Machine-learning estimates, not calculations

crystal; space group; system; theory; remark; result
alpha-quartz silicon dioxide; -; complex formed by a Cu interstitial and a Li interstitial; surrogate HSE06; shallow levels aren't counted; ε(0/+2) − Ev 4.38 eV
monoclinic HfO2; P21/c; In on Hf's site next to interstitial Ni; ML-estimated HSE06; shallow levels aren't counted; ε(0/+1) − Ev 2.51 eV